# ML estimates for real and hypothetical materials (not first-principles results)

When a Mgᵢ center in CdV₂O₆ [C2/m, #12] (Δμ at the growth limit of lowest defect ΔHf) is calculated with ML-r2SCAN with HSE06 band edges (remark: further charges may be stable), the formation energy (EF = Eg/2) is 0.8 eV.